Surrogate-model predictions

Task: estimate the ML-predicted r²SCAN+rVV10 result for Co2MnAl(111)/iron(110).
Answer: ideal work of separation (W_sep) 4.9 J/m2

Task: estimate the ML-predicted r²SCAN+rVV10 result for tantalum carbide (100)/Na4OI2(001) (remark: this method failed a lab check: work of separation).
Answer: ideal work of separation (W_sep) 0.4 J/m2

Task: estimate the ML-predicted r²SCAN+rVV10 result for cobalt monoboride (210)/fcc cobalt(100).
Answer: ideal work of separation (W_sep) 4.2 J/m2

Task: estimate the ML-predicted r²SCAN+rVV10 result for P63/mmc Zn(0001) on C2/m Ti8Se3(001).
Answer: ideal work of separation (W_sep) 2.1 J/m2